Estimates for ideal, clean interfaces

TaN (11-20) [P-62m]/cubic VN (100) / ML-r²SCAN+rVV10 / work of separation per unit area 2.91 J m-2
tetragonal Mn2Au (110)/orthorhombic GeS (100) / ML-r²SCAN+rVV10 (remark: this method failed a lab check: work of separation) / work of separation per unit area 1.09 J m-2